Machine-learned estimates follow: all values approximate what the named method would give, and none is a calculation or measurement. Some random noise has been added.

Within the estimated r2SCAN+rVV10 approximation, the relaxed work of separation (cost per unit area of detaching the film, with the impurity on the more favourable face) for a film of Cr(110) on sinoite-type Si2N2O(110) with O at an areal density of 12.5 nm^-2 at the interface (remark: this method failed its lab check) takes the value about 1.2 J/m².
The estimated HSE06 value of the interstitial trapping energy for Ge (Fd-3m) containing a single Pd interstitial attached to a dopant-vacancy complex of composition P2V (remark: all defects neutral) is 3.3 eV.
The estimated HSE06 result for the defect-pair binding energy (all species neutral, positive for attraction) of the 1NN complex of interstitial N with substitutional Y on the Ge site in Ge (Fd-3m) is about 2.3 eV.
The estimated r2SCAN number for the segregation energy (negative when the best interface site is more stable than a site inside the semiconductor) of substitutional Sn on the Si site placed at the amorphous Hf0.5Zr0.5O1.45N0.36-on-Si(001) interface (remark: an idealized interface; a learned potential made the glass) is 0.1 eV.
For a system consisting of an extra Zr atom between lattice sites at the plane of contact between amorphous La0.6Al0.4O1.5 and Ge(001) (remark: an idealized interface; a learned potential made the glass), the estimated r2SCAN segregation energy (best interface site versus semiconductor bulk, negative values favour pile-up) is -6.82 eV.
Using estimated HSE06, we find that the binding energy (drop in energy from two distant neutral defects to one neutral pair) for the nearest-neighbour pair of Ta on the Ge sublattice and substitutional N on the Si site in SiGe (F-43m) is 2.8 eV.
At the estimated r2SCAN level, the interfacial dopant segregation energy for a single Se atom replacing Si at the interface of Si(001) with an overlayer of TaB2 (remark: an idealized interface) is -1.75 eV.
